Approximate values from a learned model for real and hypothetical materials:

- Sc₄RuPt₂ in R3̄m, neutral Vac(Ru) center, Ru-rich: ML-r²SCAN E_form 1.39 eV
- FeSn₁₀P₃ in Fm3̄m, neutral Vac(Sn) center, Sn-rich: ML-r²SCAN E_form 0.81 eV
- Mg₂IrCu₃ in R3̄m, neutral Vac(Cu) center, Cu-rich: ML-r²SCAN E_form 1.25 eV
- SiB2 in P6/mmm, neutral B vacancy, B-rich: ML-r²SCAN E_form 1.00 eV
- HfPt in P4/mmm, neutral Vac(Pt) center, Pt-rich: ML-r²SCAN E_form 2.96 eV
- Sc₄LaAg₃ in P4/mmm, neutral Vac(Ag) center, Ag-rich: ML-r²SCAN E_form 1.35 eV
- TlAgCd₂S₄ in Pmn2₁, neutral Vac(Ag) center, Ag-rich: ML-r2SCAN+rVV10 E_form 1.39 eV
- Ba₂La₂TiNb₂O₁₂ in R3̄, neutral Vac(Ba) center, Ba-rich: ML-r²SCAN E_form 9.48 eV
- CuInSe₂ (copper indium selenide) in I4̄2d, neutral Vac(Se) center, Se-rich: ML-r²SCAN E_form 2.39 eV
- Ca₃YSb₂ in Immm, neutral Vac(Y) center, Y-rich: ML-r2SCAN+rVV10 E_form 0.57 eV
- Zr₂TiInO in P4/mmm, neutral Vac(O) center, O-rich: ML-r²SCAN E_form 5.96 eV
- Mg₂Ni₃O₈ in R3̄m, neutral Vac(Ni) center, Ni-rich: ML-r²SCAN E_form 6.47 eV
- MgTi2O5 in Cmcm, neutral O vacancy, O-rich: ML-r²SCAN E_form 5.58 eV
- Sb₂TeSe₂ in R3m, neutral Vac(Se) center, Se-rich: ML-r2SCAN+rVV10 E_form 1.75 eV
- YAg₂Bi₂ in Cmcm, neutral Vac(Y) center, Y-rich: ML-r²SCAN E_form 3.06 eV
- HfCu2Rh in P4/mmm, neutral Hf vacancy, Hf-rich: ML-PBEsol E_form 2.15 eV
- K₃₂In₂SeS₁₄ in P4/mmm, neutral Vac(K) center, K-rich: ML-r²SCAN E_form 0.38 eV
- SrIr2In5 in R-3m, neutral Sr vacancy, Sr-rich: ML-r²SCAN E_form 2.65 eV
- Ba₉Si₃S₂O in R3m, neutral Vac(O) center, O-rich: ML-r2SCAN+rVV10 E_form 6.25 eV
- BaNiRhCu in R3m, neutral Ba vacancy, Ba-rich: ML-r²SCAN E_form 2.78 eV
- Sr₂NdAl₃Sn₂O₁₂ in I4₁/acd, neutral Vac(O) center, O-rich: ML-r2SCAN+rVV10 E_form 5.23 eV
- BiCS₃ in Pna2₁, neutral Vac(Bi) center, Bi-rich: ML-r²SCAN E_form 2.12 eV
- Er(OH)Se in P21/m, neutral O vacancy, O-rich: ML-r²SCAN E_form 4.92 eV
- Ta₃Si in C222, neutral Vac(Ta) center, Ta-rich: ML-r²SCAN E_form 2.93 eV
- Cs₂Cu₃CoF₁₀ in P1̄, neutral Vac(F) center, F-rich: ML-r2SCAN+U E_form 3.41 eV
- IrCu₃ in Pm3̄m, neutral Vac(Ir) center, Ir-rich: ML-r²SCAN E_form 0.73 eV
- In₃₀Fe₂Co₈Rh₉ in P4/m, neutral Vac(Co) center, Co-rich: ML-r²SCAN E_form -0.08 eV
- HgInAsSe in R3m, neutral Se vacancy, Se-rich: ML-r²SCAN E_form 1.72 eV
- Mg₂GaSiSe₄ in P3̄m1, neutral Vac(Se) center, Se-rich: ML-HSE06 E_form 2.77 eV
- Sr₂ZnVO₅ in P6̄2m, neutral Va(O) center, O-rich: ML-r2SCAN+U E_form 4.35 eV
- Sb₄Te₁₁Pt₆ in P3̄m1, neutral Vac(Pt) center, Pt-rich: ML-r²SCAN E_form 1.51 eV
- Hf8Nb4Si21Ru12 in R3m, neutral Nb vacancy, Nb-rich: ML-r²SCAN E_form 2.40 eV